Estimated by a model fitted to DFT

Compound  Space group  System  Functional  Result
diamond (carbon)  -  defect pair of a substitutional indium atom and a substitutional titanium atom  ML-HSE06  binding energy of the complex for (In_C-Ti_C)^{•} formed from In_C^{•} + Ti_C^{×} (energy cost of separating the pair) 3.58 eV
c-silicon  -  defect pair of a substitutional fluorine atom and an interstitial beryllium atom  estimated HSE06  binding energy of the complex for (F_Si-Be_i)^{•} formed from F_Si^{•} + Be_i^{×} (energy cost of separating the pair) 2.07 eV
theta-alumina  -  defect pair of oxygen-site sulfur and aluminum-site tin  surrogate HSE06  binding energy of the complex for neutral defects (energy cost of separating the pair) 0.53 eV
monoclinic zirconia  -  defect pair of zirconium-site indium and an interstitial beryllium atom  surrogate HSE06  binding energy of the complex for EF at the CBM (energy cost of separating the pair) 0.07 eV
zinc-blende ZnS  F-43m  defect pair of zinc-site lanthanum and zinc-site yttrium  ML-predicted HSE06  binding energy of the complex for (La_Zn-Y_Zn)^{×} formed from La_Zn^{•} + Y_Zn′ (energy cost of separating the pair) 0.57 eV
monoclinic gallium oxide  -  defect pair of gallium-site sodium and an interstitial copper atom  ML-predicted HSE06  binding energy of the complex for neutral defects (energy cost of separating the pair) 5.76 eV
alpha-quartz silica  P3221  defect pair of oxygen-site bromine and silicon-site zinc  ML-estimated HSE06  binding energy of the complex for neutral defects (energy cost of separating the pair) 6.78 eV
quartz-type germanium dioxide  -  defect pair of germanium-site hafnium and an interstitial lithium atom  surrogate HSE06  binding energy of the complex for (Hf_Ge-Li_i)′ formed from Hf_Ge^{×} + Li_i′ (energy cost of separating the pair) 0.61 eV
monoclinic hafnium oxide  -  defect pair of hafnium-site boron and hafnium-site calcium  estimated HSE06  binding energy of the complex for Fermi level at the host's own trapped hole's level (energy cost of separating the pair) 1.42 eV
calcium fluoride  Fm-3m  defect pair of calcium-site sodium and an interstitial carbon atom  ML-HSE06  binding energy of the complex for neutral defects (energy cost of separating the pair) 4.53 eV
CuAu-I ordered InGaAs2  P-4m2  defect pair of gallium-site scandium and gallium-site zirconium, an ordered alloy  estimated HSE06  binding energy of the complex for EF at the VBM (energy cost of separating the pair) 0.03 eV
wurtzite aluminum nitride  -  defect pair of aluminum-site hafnium and an interstitial lithium atom  ML-estimated HSE06  binding energy of the complex for (Hf_Al-Li_i)^{×} formed from Hf_Al′ + Li_i^{•} (energy cost of separating the pair) 1.34 eV
BN  F-43m  Ca on B's site next to Lu on B's site  surrogate HSE06  binding energy of the complex for (Ca_B-Lu_B)^{×} formed from Ca_B^{×} + Lu_B^{×} (energy cost of separating the pair) 0.92 eV
zinc-blende gallium arsenide  F-43m  defect pair of gallium-site silver and gallium-site titanium  estimated HSE06  binding energy of the complex for neutral defects (energy cost of separating the pair) 0.87 eV
rhombohedral LaAlO3  R-3c  In on Al's site next to S on O's site  ML-HSE06  binding energy of the complex for (In_Al-S_O)^{••} formed from In_Al^{×} + S_O^{••} (energy cost of separating the pair) 0.2 eV
anatase titanium dioxide  -  defect pair of oxygen-site fluorine and titanium-site magnesium  ML-predicted HSE06  binding energy of the complex for Fermi level at the host's own trapped hole's level (energy cost of separating the pair) 0.2 eV
2H-molybdenum disulfide  -  defect pair of molybdenum-site aluminum and molybdenum-site nickel  ML-predicted HSE06  binding energy of the complex for (Al_Mo-Ni_Mo)′ formed from Al_Mo′ + Ni_Mo^{×} (energy cost of separating the pair) 0.26 eV
hexagonal lanthanum oxide  P-3m1  defect pair of oxygen-site nitrogen and lanthanum-site scandium  ML-predicted HSE06  binding energy of the complex for (N_O-Sc_La)^{•••} formed from N_O^{•••} + Sc_La^{×} (energy cost of separating the pair) 0.97 eV
zinc-blende indium phosphide  F-43m  defect pair of indium-site nickel and an interstitial lithium atom  ML-estimated HSE06  binding energy of the complex for EF at midgap (energy cost of separating the pair) 0.44 eV
wurtzite gallium nitride  P63mc  defect pair of gallium-site lithium and a vacancy on the gallium sublattice  ML-estimated HSE06  binding energy of the complex for (Li_Ga-V_Ga)′′′ formed from Li_Ga′′ + V_Ga′ (energy cost of separating the pair) -0.49 eV
wurtzite beryllium oxide  -  defect pair of beryllium-site lithium and beryllium-site strontium  ML-predicted HSE06  binding energy of the complex for EF at the CBM (energy cost of separating the pair) -0.56 eV
HZO  Pc  defect pair of hafnium-site potassium and zirconium-site zinc, an ordered alloy  ML-HSE06  binding energy of the complex for Fermi level at the host's own trapped hole's level (energy cost of separating the pair) 1.23 eV
hafnium silicate  I41/amd  defect pair of oxygen-site chlorine and silicon-site titanium  surrogate HSE06  binding energy of the complex for (Cl_O-Ti_Si)′ formed from Cl_O^{×} + Ti_Si′ (energy cost of separating the pair) 1.57 eV
4H-silicon carbide  -  defect pair of carbon-site chlorine and carbon-site platinum  ML-estimated HSE06  binding energy of the complex for (Cl_C-Pt_C)^{•} formed from Cl_C^{•} + Pt_C^{×} (energy cost of separating the pair) 1.69 eV